# Approximate values from a learned model for materials that may not exist

Formula; Symmetry; Case; Method; Remark; Result
AlY6Se3 (1 0 0); No. 11; -; ML-DFT-r2SCAN; -; γ_surf 0.82 J/m²
Y2Cu2O5; No. 11; -; ML-r2SCAN+U, with HSE06's ε∞; -; static εr 12.1
a-B0.86Si0.14O1.57; -; -; ML-r2SCAN with HSE06's shift; "a learned potential made the glass; this method failed a lab check"; predicted optical gap E_opt from Tauc extrapolation 8.03 eV
AgSn2Te3; Immm; neutral Sn vacancy, Sn-rich; ML-r2SCAN+rVV10; -; E_form 0.67 eV
Fr2HgSnBr6; No. 6; -; ML-DFT-HSE06; -; predicted band-gap energy 1.61 eV
C9H13BrOMo2; No. 11; -; ML-DFT-HSE06; -; predicted band-gap energy 2.96 eV
Sr2GeS8O28; No. 14; -; ML-DFT-r2SCAN; -; shear modulus μ 16.1 GPa
PbHfO3/KTa0.5Nb0.5O3 heterojunction, coherently strained to (001)-oriented PrScO3; -; -; an ML model of a dielectric-dependent hybrid+SOC; this method failed a lab check; conduction band offset of the second layer with respect to the first layer -0.89 eV